Surrogate-model predictions

According to ML-estimated HSE06, substitutional Y on the Al site paired with substitutional Y on the Al site at nearest-neighbour distance in theta-Al2O3 has a binding energy (positive if they attract) (Y_Al(0) + Y_Al(0) → Y_Al–Y_Al(0)) of 0 eV.